Estimated by a model fitted to DFT

crystal; functional; remark; work of separation per unit area [J/m^2]
CrB-type TaB(010) grown on delafossite PtCoO2(0001); estimated r²SCAN+rVV10; -; 7
hexagonal YB2(10-11) grown on wolframite InNbO4(11-1); estimated r²SCAN+rVV10; this method failed a lab check: work of separation; 2.2